Predictions of a model fitted to DFT for known or invented materials (not calculations)

crystal & symmetry & system & method & remark & result \\
\hline
(2 1 1)-oriented cubic ZrAlLaBaO6 surface & #216 & - & ML-r2SCAN & - & surface energy 1.4 J/m² \\
CaGaF4 & I4/mcm & - & ML-r²SCAN+U & without LO-TO splitting & highest zone-center phonon 516 cm⁻¹ \\
CdAlBiTe & Pmm2 & Bi migration by the interstitial mechanism, path: the easiest & ML-r²SCAN on a learned potential's paths & - & migration barrier 0.3 eV \\
amorphous Sr36Mg36Si28 oxide & - & - & an ML model of a learned potential & - & density 3.5 g/cm³ \\
YTe on InP(001) & - & - & ML-r2SCAN & - & interface energy -0.4 J/m² \\
tetragonal InPd9Y2 & #123 & neutral Va_In, at the In-rich extreme & ML-r2SCAN & - & formation energy 3.3 eV \\
orthorhombic Sc2GeTe & #63 & neutral Va_Te, at the Te-rich extreme & ML-r2SCAN & - & formation energy 3.7 eV \\
Pb4ThTi3O12 & I4mm & O migration by the vacancy mechanism, charge: -2, path: the easiest & ML-HSE06 on a learned potential's paths & - & migration barrier 0.5 eV \\
(1 1 0)-oriented orthorhombic IrMn2Te6 surface & #58 & - & ML-RPBE & - & adsorption energy of H by RPBE 0.1 eV \\
orthorhombic Au13AgCu12In4K3 & #38 & - & ML-r²SCAN+rVV10 & - & formation energy -0.1 eV per atom \\
monoclinic Ca5P3Se2N7 & #15 & neutral Va_N, at the N-rich extreme & ML-PBEsol & - & formation energy 3.1 eV \\
amorphous SiO2/HfO2 with an oxide layer of 75% U and 25% Ti & - & - & ML-r2SCAN & a learned potential made the glass; this method failed a lab check; the HfO2 is largely crystalline & threshold shift -0.23 V \\